| crystal | functional | remark | work of separation (WoS) [J/m2] |
|---|---|---|---|
| cubic NdTe(100)/cubic MgO(100) junction | ML-r2SCAN+rVV10 | this method failed a lab check | 0.39 |
| P4/nmm Ta2Se(001) on P63/mmc Sr(10-11) | ML-r2SCAN+rVV10 | this method failed a lab check | 1.05 |
| rhombohedral NaRhO₂(101̄4)/tetragonal Rb₂CaH₄(001) junction | ML-r2SCAN+rVV10 | this method failed a lab check | 0.85 |
| rhombohedral KSmS₂(101̄4)/tetragonal CdGeAs₂(110) junction | ML-r2SCAN+rVV10 | this method failed a lab check | 0.53 |
| cubic ZrO₂(111)/hexagonal V₂GaC(0001) junction | ML-r2SCAN+rVV10 | this method failed a lab check | 2.77 |
| cubic Pd(111)/rhombohedral BaB₂O₄(112̄0) junction | ML-r2SCAN+rVV10 | this method failed a lab check | 0.84 |
| orthorhombic SrGd₂O₄(001)/rhombohedral GeTe(112̄0) junction | ML-r2SCAN+rVV10 | this method failed a lab check | 0.74 |
| rhombohedral CdCl₂(0001)/cubic KHgF₃(100) junction | ML-r2SCAN+rVV10 | this method failed a lab check | 0.31 |